Machine-learning estimates, not calculations

Calculations on vacancy-mediated Si_Zn (V_Zn partner), q = -2 in ZnS (zinc-blende) with ML-predicted HSE06 yield a migration barrier of 1.9 eV.
With ML-predicted HSE06, we obtain for vanadium at an interstitial site complexed with a Be substitutional on Al in wurtzite AlN a pairing energy (EF at midgap, positive if bound) of 1.98 eV.
With ML-estimated r2SCAN, we obtain for interstitial Te diffusion in TiO2 (P42/mnm) (rutile, charge +2) a kinetic barrier to long-range diffusion of 1.3 eV.
With ML-estimated HSE06, we obtain for a vacancy left by a missing Te atom and Cr at an interstitial site side by side in zinc-blende ZnTe a binding energy when E_F lies at the conduction band's bottom of 0.8 eV.
Calculations on La at a site normally held by Hf as a nearest neighbour of one Na atom in an interstitial position in polar orthorhombic HfO2 with ML-HSE06 (remark: shallow levels aren't counted) yield a 0/-2 thermodynamic level (from VBM) of 5.64 eV.
With ML-estimated r2SCAN, we obtain for the interstitial Se atom [0] in orthorhombic YF3 a long-range migration barrier of 0.53 eV.
Calculations on a complex of C replacing a N atom and Mg in place of one B atom in zinc-blende BN with ML-predicted HSE06 yield a pair binding energy for a Fermi level at the valence band's top of 1.68 eV.
With estimated HSE06, we obtain for an Al_C substitution next to tellurium at a carbon site in 4H-SiC (remark: shallow levels aren't counted) a +2/+1 thermodynamic level (from VBM) of 0.81 eV.
With ML-HSE06, we obtain for Ge on Ga's site next to Mn on Ga's site in hexagonal GaN (remark: shallow levels aren't counted) a transition level above valence band (+1/0) of 1.17 eV.
Calculations on iron at a beryllium site next to antimony in place of one beryllium atom in wurtzite BeO with ML-HSE06 (remark: shallow levels aren't counted) yield a -3/-5 transition level relative to the CBM (downward) of 0.23 eV.
Calculations on W migration by the interstitial mechanism in Ga2O3 (C2/m) (β-phase, charge +3) with ML-estimated r2SCAN yield a migration barrier of 1.43 eV.
Calculations on N on O's site next to Sr on Y's site in bixbyite Y2O3 with ML-HSE06 yield a binding energy associated with N_O(+4) + Sr_Y(-1) → N_O–Sr_Y(+3) of 1.59 eV.
With surrogate HSE06, we obtain for Sn interstitial [0] in rhombohedral YOF a rate-limiting migration barrier of 1.55 eV.
Calculations on the N_O-Cl_i complex in sapphire (Al2O3) with estimated HSE06 yield a complex binding energy, N_O(-1) + Cl_i(0) → N_O–Cl_i(-1) of 0.53 eV.
Calculations on the N_O-K_i pair in bixbyite Sc2O3 with ML-HSE06 yield a complex binding energy, N_O(-1) + K_i(+1) → N_O–K_i(0) of 0.47 eV.
With ML-predicted HSE06, we obtain for substitutional Zn on the In sublattice next to a Be_i interstitial in zinc-blende InP (F-43m) a charge-conserving binding energy for Zn_In(-1) + Be_i(+2) → Zn_In–Be_i(+1) of 1.05 eV.
Calculations on one Se atom in place of a host O atom with Si substituting for Hf as its nearest neighbour in zircon-type HfSiO4 with ML-estimated HSE06 yield a binding energy (positive if they attract) (Se_O(0) + Si_Hf(-2) → Se_O–Si_Hf(-2)) of 1.4 eV.
With ML-predicted HSE06, we obtain for the Na-on-Mo substitution directly beside the Cu_i defect in 2H-MoS2 (remark: shallow levels aren't counted) a transition level above valence band (-1/-2) of 0.6 eV.
With ML-estimated HSE06, we obtain for a Cr_i interstitial paired with an O_i interstitial in diamond cubic Si a binding energy for all-neutral constituents of 0.55 eV.
With surrogate HSE06, we obtain for a single Be atom replacing Zr in the first coordination shell of K substituting for Zr in monoclinic ZrO2 a fixed-charge binding energy for Be_Zr(0) + K_Zr(0) → Be_Zr–K_Zr(0) of 2.4 eV.
With ML-predicted HSE06, we obtain for interstitial K next to a vacancy left by a missing O atom in bixbyite In2O3 (Ia-3) a complex binding energy for total charge +1 of -0.03 eV.
Calculations on F on the As site paired with Se replacing an As atom in zinc-blende GaAs with surrogate HSE06 (remark: shallow levels aren't counted) yield a transition level above valence band (+1/-1) of 1.03 eV.
Calculations on one Ti atom in place of a host Ga atom in the first coordination shell of Na substituting for Ga in InGaZnO4 (P2/m) (an ordered alloy) with estimated HSE06 yield a binding energy of the complex formed via Na_Ga(0) + Ti_Ga(+1) → Na_Ga–Ti_Ga(+1) of 0.31 eV.
Calculations on Ga on Hf's site next to interstitial F in HfZrO4 (Pc) (an ordered alloy) with surrogate HSE06 (remark: shallow levels aren't counted) yield a location of ε(0/-2) above the valence band edge of 1.58 eV.